Approximate values: calculated results with some random noise added.

Density functional theory with approximate HSE06 puts the solute segregation energy ΔE_seg referenced to a bulk-like site in Si for the Si0.5Ge0.5/Si(110) heterostructure with an interfacial Ge or Si atom replaced by As (1.19×10¹⁴ per cm²) (remark: the alloy is an ordered stand-in) at about -0.02 eV.
Approximate r2SCAN | the Si0.5Ge0.5/Si(001) heterostructure with an interfacial Ge or Si atom replaced by In (1.69×10¹⁴ per cm²) (remark: the alloy is an ordered stand-in) | interface segregation energy with respect to a bulk-like site in Si0.5Ge0.5 | 0.06 eV
Within approximate r2SCAN+rVV10 with HSE06 band edges, the n-type Schottky barrier for I4/mcm Mo5Si3(101) on R-3 ZnPdF6(01-12) (remark: this method failed a lab check: a barrier's change between two metals on one substrate) comes to 0.69 eV.
For the 3D migration barrier for vanadium migration by the vacancy mechanism in Ag (Fm-3m, fcc, on Ag's site, paired with a vacancy of Ag), the approximate r2SCAN value is 0.96 eV.
For La2Hf2O7(110) (Fd-3m) on Rh2O3(010) (Pbcn), the work of separation expected from approximate r2SCAN+rVV10 is about 0.83 J m-2.
For a nearest-neighbor O_N–V_B pair in h-BN (P63/mmc) (remark: v_B can rearrange into a lower defect), the association energy for p-type limit, E_F = E_v (> 0 is attractive) expected from approximate HSE06 is about 1.7 eV.
We consider In in place of Ge at the interface of GaAs on Ge(001) (1.55×10¹⁴ per cm²), for which the approximate r2SCAN solute segregation energy ΔE_seg referenced to a bulk-like site in Ge is about -0.7 eV.
For Bi incorporated on the As sublattice at the In0.5Al0.5As-on-In0.5Ga0.5As(001) interface (0.72×10¹⁴ per cm²), the interface segregation energy with respect to a bulk-like site in In0.5Ga0.5As at the approximate r2SCAN level of theory is 0.0 eV.
The approximate r2SCAN functional places the association energy for F_O⁻ + F_O⁻ → (F_O–F_O)²⁻ (> 0 is attractive) for a nearest-neighbor F_O–F_O pair in sapphire (Al2O3) at about 1.01 eV.
Checked the approximate r2SCAN 3D migration barrier for As migration by the interstitial mechanism in TiO2 (I41/amd, anatase, charge +5) and got 1.8 eV.
Checked the approximate r2SCAN E(d = 2.95 Å) − E(nearest pair) for q = +2 (lowest found) for a nearest-neighbor As_C–As_C pair in cubic diamond (C) and got about -2.5 eV.
We report the approximate HSE06 energy on the N site in the fourth atomic layer of GaN relative to the main interface site for Sb incorporated on the N sublattice at the AlN-on-GaN(0001) interface (2.85×10¹⁴ per cm²) as about 0.01 eV.
The approximate HSE06 functional places the association energy for neutral pair from neutral constituents (> 0 is attractive) for a nearest-neighbor Be_In–V_P pair in zinc-blende InP (F-43m) at about 1.83 eV.
Note on a nearest-neighbor As_C–Sn_C pair in cubic diamond (C) (remark: As_C–Sn_C(0) may not be converged): association energy for As_C⁰ + Sn_C⁰ → (As_C–Sn_C)⁰ (> 0 is attractive) with approximate r2SCAN is about -2.67 eV.
